Machine-learning estimates, not calculations

According to ML-predicted HSE06, Hf diffusing interstitially in silicon carbide (SiC) in F-43m (3C, net charge 0) has a migration barrier of 1.8 eV.
According to ML-HSE06, the Cu–Si complex (Cu_i–Si_i) in silicon-I (remark: shallow levels aren't counted) has a transition level above valence band (0/-1) of 0.95 eV.
According to ML-predicted HSE06, Lu on Hf's site next to interstitial K in HfO2 in Pca21 (remark: shallow levels aren't counted) has a transition level below conduction band (0/-2) of 0.32 eV.